Machine-learning estimates, not calculations

With ML-predicted DFT-HSE06, we obtain for the (Si_{O}–Va_{Be}) defect complex in wurtzite beryllia (P6_3mc) a binding energy (positive if they attract) (Si_O(0) + v_Be(-2) → Si_O–v_Be(-2)) of 1.71 eV.

With ML-DFT-HSE06, we obtain for the (La_{Ti}–Y_{Ti}) defect complex in anatase (titania) a binding energy (positive if they attract) (La_Ti(+1) + Y_Ti(0) → La_Ti–Y_Ti(+1)) of 0.29 eV.

Calculations on F on Sb's site next to In on Ga's site in zinc-blende GaSb (F-43m) with surrogate DFT-HSE06 yield a binding energy (positive if they attract) (between neutral defects) of 0.61 eV.

Calculations on the (Na_{Hf}–Va_{Hf}) defect complex in monoclinic hafnium dioxide (P2_1/c) with ML-estimated DFT-HSE06 yield a binding energy (positive if they attract) (Na_Hf(-3) + v_Hf(0) → Na_Hf–v_Hf(-3)) of 1.01 eV.

With ML-DFT-HSE06, we obtain for the (S_{O}–Si_{O}) defect complex in α-quartz silicon dioxide (P3_221) a binding energy (positive if they attract) (S_O(0) + Si_O(+2) → S_O–Si_O(+2)) of 1.96 eV.

Calculations on interstitial Fe next to interstitial Li in zinc-blende GaAs (F-43m) with ML-predicted DFT-HSE06 yield a binding energy (positive if they attract) (Fe_i(0) + Li_i(+1) → Fe_i–Li_i(+1)) of 0.14 eV.

With surrogate DFT-HSE06, we obtain for the (K_{Ge}–Cu_{i}) defect complex in quartz-type germanium oxide a binding energy (positive if they attract) (K_Ge(+1) + Cu_i(+1) → K_Ge–Cu_i(+2)) of 1.05 eV.

With ML-DFT-HSE06, we obtain for the (Sn_{Al}–K_{i}) defect complex in aluminium nitride a binding energy (positive if they attract) (Sn_Al(-1) + K_i(+1) → Sn_Al–K_i(0)) of 1.05 eV.

Calculations on the (S_{O}–C_{i}) defect complex in cubic indium sesquioxide with ML-predicted DFT-HSE06 yield a binding energy (positive if they attract) (S_O(0) + C_i(+2) → S_O–C_i(+2)) of 0.19 eV.

Calculations on the (Pt_{Si}–N_{i}) defect complex in elemental silicon with ML-DFT-HSE06 yield a binding energy (positive if they attract) (between neutral defects) of 1.47 eV.

Calculations on the (B_{Ga}–Fe_{i}) defect complex in gallium(III) nitride with ML-estimated DFT-HSE06 yield a binding energy (positive if they attract) (B_Ga(0) + Fe_i(+1) → B_Ga–Fe_i(+1)) of 0.83 eV.

Calculations on the (P_{Si}–Cl_{i}) defect complex in 3C-carborundum with surrogate DFT-HSE06 yield a binding energy (positive if they attract) (between neutral defects) of 1.04 eV.